Neural-network predictions (not simulated directly):

Crystal  Symmetry  Functional  Estimated electronic band gap [eV]
Li7Hf8Cr4O30  C2/m  ML-DFT (r2SCAN)  0.04